Output of a DFT surrogate for materials that may not exist

Mg2In5Bi4 in P2/m, one magnesium and one indium atom with their lattice sites swapped, charge: 0 by ML-r2SCAN+rVV10 -> defect formation energy E_form of a closely spaced antisite pair 0.15 eV
LaRuGa in P4/nmm, one ruthenium and one lanthanum atom with their lattice sites swapped, charge: 0 by ML-r2SCAN meta-GGA -> defect formation energy E_form of a closely spaced antisite pair 4.71 eV
ZrRh4Ir in F-43m, one rhodium and one zirconium atom with their lattice sites swapped, charge: 0 by ML-r2SCAN meta-GGA -> defect formation energy E_form of a closely spaced antisite pair 1.66 eV
Y3Ge4IrRh3 in R3, one iridium and one germanium atom with their lattice sites swapped, charge: 0 by ML-r2SCAN meta-GGA -> defect formation energy E_form of a closely spaced antisite pair 1.68 eV
TeMgP in P-62m, one magnesium and one tellurium atom with their lattice sites swapped, charge: 0 by ML-r2SCAN meta-GGA -> defect formation energy E_form of a closely spaced antisite pair 2.63 eV
BaRh3 in R-3m, one barium and one rhodium atom with their lattice sites swapped, charge: 0 by ML-r2SCAN meta-GGA -> defect formation energy E_form of a closely spaced antisite pair 3.15 eV
PdSn3 in Cmce, one palladium and one tin atom with their lattice sites swapped, charge: 0 by ML-r2SCAN meta-GGA -> defect formation energy E_form of a closely spaced antisite pair 1.55 eV
Hf5S4 in I4/m, Hf and S on each other's sites, charge: 0 by ML-r2SCAN meta-GGA -> defect formation energy E_form of a closely spaced antisite pair 4.56 eV
SrBe2P2 in P-3m1, one strontium and one phosphorus atom with their lattice sites swapped, charge: 0 by ML-r2SCAN meta-GGA -> defect formation energy E_form of a closely spaced antisite pair 7.66 eV
Pb2(SeO4)F2 in C2/c, Se and O on each other's sites, charge: 0 by ML-r2SCAN meta-GGA -> defect formation energy E_form of a closely spaced antisite pair 4.26 eV
Sr9Mn11In16Sn6 in Immm, one manganese and one strontium atom with their lattice sites swapped, charge: 0 by ML-r2SCAN meta-GGA -> defect formation energy E_form of a closely spaced antisite pair 1.72 eV
Mg21VCoSi15 in P-42m, one magnesium and one silicon atom with their lattice sites swapped, charge: 0 by ML-r2SCAN meta-GGA -> defect formation energy E_form of a closely spaced antisite pair 1.04 eV
MnRuSi2 in Pmma, one ruthenium and one silicon atom with their lattice sites swapped, charge: 0 by ML-r2SCAN meta-GGA -> defect formation energy E_form of a closely spaced antisite pair 2.44 eV
cobalt orthovanadate (Co3V2O8) in P2_1/c, one cobalt and one vanadium atom with their lattice sites swapped, charge: 0 by ML-r2SCAN meta-GGA -> defect formation energy E_form of a closely spaced antisite pair 2.63 eV
CsLuO2 in R-3m, Cs and Lu on each other's sites, charge: 0 by ML-r2SCAN meta-GGA -> defect formation energy E_form of a closely spaced antisite pair 4.74 eV
VZnW6 in R-3, one tungsten and one vanadium atom with their lattice sites swapped, charge: 0 by ML-r2SCAN meta-GGA -> defect formation energy E_form of a closely spaced antisite pair 0.00 eV
Y3AlIr4 in P4/mmm, Al and Y on each other's sites, charge: 0 by ML-r2SCAN meta-GGA -> defect formation energy E_form of a closely spaced antisite pair 1.31 eV
IrCr5 in P4/mmm, one chromium and one iridium atom with their lattice sites swapped, charge: 0 by ML-r2SCAN meta-GGA -> defect formation energy E_form of a closely spaced antisite pair 0.50 eV
Ni5SiO4(BO3)2 in Pnma, one nickel and one boron atom with their lattice sites swapped, charge: 0 by ML-r2SCAN+U -> defect formation energy E_form of a closely spaced antisite pair 3.08 eV
NbPd3 in Pmmn, Nb and Pd on each other's sites, charge: 0 by ML-r2SCAN meta-GGA -> defect formation energy E_form of a closely spaced antisite pair 1.75 eV
Ca3Sn2S7 in Pbam, one tin and one calcium atom with their lattice sites swapped, charge: 0 by ML-r2SCAN meta-GGA -> defect formation energy E_form of a closely spaced antisite pair 1.17 eV
Be2AlTaO6 in Fm-3m, one aluminum and one tantalum atom with their lattice sites swapped, charge: 0 by ML-r2SCAN meta-GGA -> defect formation energy E_form of a closely spaced antisite pair 1.14 eV
Y2MnSi4Ni2Pd in R-3m, Y and Si on each other's sites, charge: 0 by ML-r2SCAN meta-GGA -> defect formation energy E_form of a closely spaced antisite pair 3.52 eV
Ca2NiIrO6 in P2_1/c, one iridium and one nickel atom with their lattice sites swapped, charge: 0 by ML-r2SCAN+U -> defect formation energy E_form of a closely spaced antisite pair 2.47 eV